Estimated by a model fitted to DFT

{"compound": "4H-SiC", "space_group": "P63mc", "system": "Cl on C's site next to S on C's site", "method": "ML-estimated HSE06", "E_bind (Cl_{C}^{+3} + S_{C}^{+2} ⇌ (Cl_{C}-S_{C})^{+5}, positive if bound) [eV]": -2.42}
{"compound": "monoclinic HfO2", "system": "Cr-F pair (Cr_{i}–F_{O})", "method": "ML-predicted HSE06", "E_bind (F_{O}^{-1} + Cr_{i}^{-2} ⇌ (F_{O}-Cr_{i})^{-3}, positive if bound) [eV]": 0.85}